Please note that all values here are machine-learned estimates of the indicated method's results, not actual calculations or measurements. Some random noise has been added.

When the Ag(001)/fluorite-type CoSi2(111) boundary decorated with Cr at a coverage of 0.67 ML (remark: this method has passed no lab check, and failed one on pairs that react) is treated with ML-r2SCAN+rVV10, the interfacial work of separation (both surfaces relaxed, impurity retained by the one that binds it more strongly) is 2.76 J/m^2.
The relaxed separation work that ML-r²SCAN assigns to the Cu(001)/aluminium diboride-type MgB2(10-11) interface after the addition of F at an areal density of 6.2 nm^-2 (remark: not checked against measurements) is 0.2 J/m^2.
For rhombohedral perovskite-type LaAlO3(10-14) coated with Rh(111), with 4.9e14 atoms/cm² of B at the boundary (remark: this method failed a lab check: a work of adhesion's change between two substrates), the film-substrate work of separation (including relaxation, with the impurity remaining on the surface where it is more stable) at the ML-r2SCAN+rVV10 level of theory is 2.04 J/m^2.
As for B-type pentoxide-type Nb2O5(111) covered first with 1/4 ML of O and then with Ru(0001) (remark: this method failed a lab check: a work of adhesion's change between two substrates), the work of separation after relaxation with ML-r2SCAN+rVV10 comes out at 0.81 J/m^2.
At the ML-r²SCAN level, the relaxed adhesion energy (work per area to split the interface, minimized over which surface keeps the impurity) for Cu(111) in contact with ilmenite-type ZnTiO3(0001) across an interface containing 1.2e15 H atoms per square centimetre (remark: not checked against measurements) is 0.58 J/m^2.
[ML-r²SCAN] The relaxed work of separation (impurity left on the energetically preferred surface) for a film of CuPd(110) on zircon-type YVO4(100) with a sheet density of 7.9e14 F atoms per cm² at the interface (remark: not checked against measurements) is 0.56 J/m^2.
Applied to the Mo(110)/HfO2(001) (tetragonal zirconia type) stack with O impurities at 4.7e14 cm⁻² between the layers (remark: not checked against measurements), ML-r²SCAN gives the work of adhesion (energy per area to part the interface into relaxed surfaces, leaving the impurity where the energy is lower) as 1.77 J/m^2.
The ML-r²SCAN interfacial work of separation for Pt(111) in contact with delafossite-type PtCoO2(01-12) across an interface containing O at a coverage of 0.80 ML (remark: not checked against measurements) is about 1.1 J/m^2.
In ML-r2SCAN+rVV10, the interfacial work of separation (both surfaces relaxed, impurity retained by the one that binds it more strongly) associated with a layer of Sn(100) on a substrate of B-terminated aluminium diboride-type ScB2(11-21) with 1.17 ML of S sandwiched between them (remark: this method has passed no lab check, and failed one on pairs that react) is 0.7 J/m^2.
The relaxed separation work that ML-r2SCAN+rVV10 assigns to Sb(0001) in contact with Ta-terminated ε-Fe2N-type Ta2N(10-11) across an interface containing an amount of F equivalent to 1.33 ML (remark: this method has passed no lab check, and failed one on pairs that react) is 0.65 J/m^2.
This section concerns an overlayer of Mo(110) on rock salt-type NaCl(110) with B at a coverage of 1/3 ML at the buried interface (remark: this method failed a lab check: a work of adhesion's change between two substrates), whose film-substrate work of separation (including relaxation, with the impurity remaining on the surface where it is more stable) in ML-r2SCAN+rVV10 is 0.6 J/m^2.
In the ML-r2SCAN+rVV10 description of an overlayer of Rh(001) on Al2O3(0001) (corundum type) with 1.0e15 atoms/cm² of B at the buried interface (remark: this method failed a lab check: a work of adhesion's change between two substrates), the relaxed interfacial work of separation is 1.6 J/m^2.
The ML-r2SCAN+rVV10 prediction for the work of separation after relaxation of Au(111) on HfO2(-111) (baddeleyite type) with 2.3 atoms of S per square nanometre trapped beneath the film (remark: this method failed a lab check: a work of adhesion's change between two substrates) is 0.73 J/m^2.
The relaxed work of separation (cost per unit area of detaching the film, with the impurity on the more favourable face) that ML-r²SCAN assigns to the Pd(001)/ZrO2(110) (polar orthorhombic hafnia type) interface after the addition of an amount of N equivalent to 0.25 ML (remark: not checked against measurements) is about 0.92 J/m^2.
We consider the Sn(100)/TaN(10-11) (ε-TaN type) stack with Cl impurities at 5.4e14 cm⁻² between the layers (remark: this method has passed no lab check, and failed one on pairs that react), for which the ML-r2SCAN+rVV10 relaxed adhesion energy (work per area to split the interface, minimized over which surface keeps the impurity) is 0.45 J/m^2.
With ML-r²SCAN, the interfacial work of separation for the interface between Ir(111) and TiO2(101) (rutile type) containing a sheet density of 2.0e14 C atoms per cm² (remark: not checked against measurements) is 0.6 J/m^2.
According to ML-r2SCAN+rVV10, the relaxed work of separation for Sc(0001) in contact with ζ-Fe2N-type W2C(111) across an interface containing 2.0 atoms/nm² of O (remark: this method has passed no lab check, and failed one on pairs that react) equals 3.66 J/m^2.
The interfacial work of separation (both surfaces relaxed, impurity retained by the one that binds it more strongly) for the Rh(111)/rock salt-type KBr(001) junction incorporating 5.9e14 O atoms per square centimetre (remark: not checked against measurements), according to ML-r²SCAN, is 0.2 J/m^2.
